* triclinic Ag₂Mo₂O₇, neutral Vac_O defect, oxygen-rich environment: ML-r²SCAN defect formation enthalpy ΔH_f 3.49 eV
* Fm-3m ScN(100) on P21/m HfS3(001): ML-r2SCAN+rVV10 with HSE06 band edges VBM of the film relative to the substrate 1.57 eV
* Sr₆Cr₃Ga₂Co₃ (R3̄m): ML-GGA-PBEsol ρ(300 K) 91 uOhm cm
* Si₀.₉Ti₀.₁O₁.₇₁N₀.₁₉/GaN insulator-semiconductor interface: ML-r2SCAN with hybrid band edges (remark: a learned potential made the glass; this method failed a lab check) electron barrier height 2.71 eV